formula	space group	system	method	E_surf [J/m^2]
triclinic C14H11F6N2OP	P-1	(001) facet	ML-r2SCAN+rVV10	0.1